A fitted model's guesses for materials that may not exist (not first-principles results)

SmCuSi (space group Pmm2, #25) | ML-r²SCAN | highest plasma frequency ωp in any direction: 3.59 eV